Properties predicted by machine learning for possibly hypothetical materials:

[ML-r2SCAN+rVV10] ZrYAs [#139]: interband part of Im ε(ω) at a photon energy of 1.25 eV = 20.5
[ML-r²SCAN] Zr₃Mg₂Ga [#65]: interband part of Im ε(ω) at a photon energy of 1.25 eV = 30.0
[ML-r²SCAN] MnInAl₂ [#139]: interband part of Im ε(ω) at a photon energy of 1.25 eV = 46.3
[ML-r²SCAN] TiTaSn [#63]: interband part of Im ε(ω) at a photon energy of 1.25 eV = 30.0